compound & method & valence offset (film less substrate) [eV] \\
\hline
Fm$\bar{3}$m potassium oxide (111)/R$\bar{3}$m Bi$_2$GeTe$_4$(0001) junction & ML-r²SCAN+rVV10 with HSE06 band edges & 0.2 \\
Pbca palladium disulfide (001)/Fd$\bar{3}$m magnesium indium sulfide (100) junction & ML-r²SCAN+rVV10 with HSE06 band edges & 2.0 \\